NaBaHfNbO6 (F-43m, No. 216) by ML-DFT (r2SCAN) → electronic dielectric permittivity εel (r2SCAN meta-GGA) 4.8
Cs3K3Ba4CaTe20 (I4/mmm, No. 139), (110) face, from the bulk band edges by ML-r2SCAN+rVV10 → ionization potential 4.2 eV
CuAl2Sb2I2 (Cm, No. 8) by ML-hybrid DFT (HSE06) → estimated E_gap 1.6 eV
AgMg2AlSe4 (I-42m), Se vacancy, in the growth that favours it most by ML-r2SCAN+rVV10 with HSE06 band edges (remark: further charges may be stable) → defect formation energy at mid-gap 2.9 eV
LaGaTeO6 (P-31c, No. 163) by ML-DFT (r2SCAN) → incompressibility 144 GPa
SeSN4O12 (P21/c), at 300 K by ML-r2SCAN+U → lattice thermal conductivity without isotope scattering 0.9 W m⁻¹ K⁻¹
Mo3SiB2 (I-4m2), (001) surface by ML-DFT (r2SCAN) → specific surface energy 2.3 J/m²
Sc4Pt2Ag (R-3m, No. 166), (01-18) face by ML-DFT (r2SCAN) → specific surface energy 1.2 J/m²
amorphous B70Si25O5 at 2.671 g/cm³ by ML-r2SCAN+rVV10 (remark: a learned potential made the glass) → E-modulus 259 GPa
Li2MgSnS4 (Pc, No. 7) by ML-r2SCAN+rVV10 → electron effective mass m* 0.8 m₀
MgPSb3 (2L) by ML-r2SCAN+rVV10 (remark: this method failed a lab check) → W_sep 0.32 J/m²
Te3GeO5 (P21) by ML-DFT (r2SCAN) (remark: without LO-TO splitting) → highest-frequency Γ mode without LO–TO splitting 763 1/cm
ZrVSi on GaN(0001) by ML-DFT (r2SCAN) → interfacial energy σ 0.5 J/m²
Zn4Al3Ge5 (P4mm, No. 99) by ML-DFT (r2SCAN) → estimated E_gap 0.0 eV
NiC10N2H8F3 (I222, No. 23) by ML-r2SCAN+rVV10 and HSE06 → high-frequency dielectric constant 2.7
ordered Hg0.5Zn0.5I2 (I-4, No. 82) by ML-r2SCAN+rVV10 → electron effective mass m* 0.4 m₀